| Crystal | Space group | Case | Functional | Remark | Result |
|---|---|---|---|---|---|
| Tm2Cr2C3 | C2/m | - | ML-DFT-r2SCAN | - | Debye temperature 439 K |
| Cs2Fe3Se4 | Ibam | - | ML-r2SCAN and HSE06 | - | highest polar longitudinal frequency 274 cm-1 |
| Tl2VF6 | I4/mmm | - | ML-r2SCAN+U+rVV10 | - | mean field temperature 1.68 K |
| Cu6TaVO8 | P-4m2 | - | ML-r2SCAN shifted to the HSE06 gap | - | predicted onset above band gap 0.447 eV |
| Ag4Br2O2F | C2/m | - | ML-r2SCAN+rVV10 | - | density 6.48 g/cm³ |
| a-Zn0.42Zr0.37W0.13In0.08Ox | - | - | ML-r2SCAN+rVV10 | a learned potential made the glass | mean coordination of the cations 5.36 |
| Hf2Mg3TiO10 | Aea2 | temp. 300 K | ML-r2SCAN+U | - | frequency below which heat is carried (90%) 204 cm-1 |
| NiFe3B3 | R-3 | - | ML-DFT-r2SCAN | - | unscreened plasma energy of free electrons 2.85 eV |
| Cu2Bi2Sb2Mo2S3O13 | Imm2 | - | ML-r2SCAN shifted to the HSE06 gap + spin-orbit coupling | - | onset of direct absorption at 1 per μm 2.21 eV |
| Sc3TiAlCoBiPd | Pmmm | - | ML-DFT-r2SCAN | - | highest plasma frequency 3.00 eV |
| La3MgIn2 | P4/mmm | - | ML-DFT-r2SCAN | - | width of hyperbolic range 0.000 eV |
| PbPtP4N8 | Cm | Si-on-P substitution (SiP) | ML-r2SCAN+rVV10, against HSE06's band edges | - | defect's deepest level, from the nearer band edge 0.54 eV |